Estimated by a model fitted to DFT

[surrogate r2SCAN+rVV10] GaSb(111)A (F4̄3m)/CdSe(0001)A (P6₃mc): interfacial work of separation = 0.91 J/m2
[surrogate r2SCAN+rVV10] CuAl₂(101) (I4/mcm)/NbSb₂(201̄) (C2/m): interfacial work of separation = 1.63 J/m2
[surrogate r2SCAN+rVV10] Pd₃Te₂(010) (Cmcm)/Ba₂MgWO₆(110) (Fm3̄m) (remark: this method failed a lab check: work of separation): interfacial work of separation = 0.78 J/m2
[surrogate r2SCAN+rVV10] In(101) (I4/mmm)/Zr₃Al₃C₅(0001) (P6₃/mmc): interfacial work of separation = 1.78 J/m2